Machine-learning estimates, not calculations

Crystal, System, Method, Migration barrier [eV]
fluorite CaF2, Ca-site Ge with an adjacent Ca vacancy in charge state 0, estimated r2SCAN, 2.02